ML-HSE06 hybrid DFT predicts that Al2Cl10GdIr (C2) has an estimated least direct gap with spin-orbit coupling of 3.68 eV.

ML-r²SCAN+rVV10 gives C9H14BrCl3 (P-1) an estimated least direct gap with spin-orbit coupling of 4.40 eV.

ML-r2SCAN meta-GGA predicts that N2Na5RaSb2U (C2/c) has an estimated least direct gap with spin-orbit coupling of 0.74 eV.

ML-r²SCAN+rVV10 gives arsenic oxytrifluoride (Cmcm) an estimated least direct gap with spin-orbit coupling of 3.45 eV.

ML-r²SCAN+rVV10 gives Ga8S5Se15 (P-4m2) an estimated least direct gap with spin-orbit coupling of 1.34 eV.

ML-HSE06 hybrid DFT predicts that C10H13BiBr2O2 (P-1) has an estimated least direct gap with spin-orbit coupling of 3.64 eV.

ML-HSE06 hybrid DFT gives Br2C2I4N4Sr5 (Cm) an estimated least direct gap with spin-orbit coupling of 4.97 eV.

ML-HSE06 hybrid DFT predicts that BaCaSi (P4/nmm) has an estimated least direct gap with spin-orbit coupling of 0.44 eV.

ML-HSE06 hybrid DFT predicts that Ga2La6Pb2S20Sn3 (P-3m1) has an estimated least direct gap with spin-orbit coupling of 2.03 eV.

ML-r²SCAN+rVV10 predicts that K2ClF (P4/nmm) has an estimated least direct gap with spin-orbit coupling of 5.90 eV.

ML-HSE06 hybrid DFT gives Ba2O6RhSb (P2_1/c) an estimated least direct gap with spin-orbit coupling of 1.90 eV.

ML-r2SCAN meta-GGA predicts that Li3MnO3 (P4_2/mnm) has an estimated least direct gap with spin-orbit coupling of 2.13 eV.

ML-r2SCAN meta-GGA gives Ac3O14Pb3SbSi2 (P321) an estimated least direct gap with spin-orbit coupling of 3.46 eV.

ML-HSE06 hybrid DFT gives Cl9Tl3Zr2 (P6_3/mmc) an estimated least direct gap with spin-orbit coupling of 2.02 eV.

ML-HSE06 hybrid DFT gives Cl8Cs6Sn (R-3) an estimated least direct gap with spin-orbit coupling of 4.71 eV.

ML-r²SCAN+rVV10 gives Br4K2NaTl (P2/m) an estimated least direct gap with spin-orbit coupling of 3.75 eV.

ML-r²SCAN+rVV10 gives AlSnON (Pca21) an estimated least direct gap with spin-orbit coupling of 2.37 eV.

ML-HSE06 hybrid DFT gives Bi6In4O5Te10 (P3) an estimated least direct gap with spin-orbit coupling of 0.72 eV.

ML-HSE06 hybrid DFT predicts that Na2HfCl6 (P-31m) has an estimated least direct gap with spin-orbit coupling of 5.56 eV.

ML-r2SCAN meta-GGA predicts that CHfO7PRb (P2_1) has an estimated least direct gap with spin-orbit coupling of 5.62 eV.

ML-HSE06 hybrid DFT gives Br6KRb2Y (P2_1/c) an estimated least direct gap with spin-orbit coupling of 5.69 eV.

ML-HSE06 hybrid DFT predicts that Br6ScY (C2) has an estimated least direct gap with spin-orbit coupling of 4.31 eV.

ML-r2SCAN meta-GGA predicts that CaInO3 (P2_1/c) has an estimated least direct gap with spin-orbit coupling of 2.61 eV.

ML-HSE06 hybrid DFT gives Ac2Br8CdCl3In (Cmcm) an estimated least direct gap with spin-orbit coupling of 3.47 eV.

ML-r2SCAN meta-GGA predicts that H8Na6O3Zn (C2/c) has an estimated least direct gap with spin-orbit coupling of 3.68 eV.

ML-HSE06 hybrid DFT gives Au2S4Se (P2_1/m) an estimated least direct gap with spin-orbit coupling of 1.37 eV.

ML-r²SCAN+rVV10 predicts that Ag6Cs3KS5 (P31m) has an estimated least direct gap with spin-orbit coupling of 2.01 eV.

ML-HSE06 hybrid DFT predicts that Ba3NaS6Sb (R-3c) has an estimated least direct gap with spin-orbit coupling of 2.12 eV.

ML-r2SCAN meta-GGA gives AsBrMg3S4 (P6_3mc) an estimated least direct gap with spin-orbit coupling of 2.82 eV.

ML-r²SCAN+rVV10 gives K2BaSrSb2 (Pmc21) an estimated least direct gap with spin-orbit coupling of 1.18 eV.

ML-r²SCAN+rVV10 gives Cd3AsI3 (P21/m) an estimated least direct gap with spin-orbit coupling of 1.54 eV.

ML-HSE06 hybrid DFT predicts that Ra4Li16SbP7 (I41/amd) has an estimated least direct gap with spin-orbit coupling of 1.20 eV.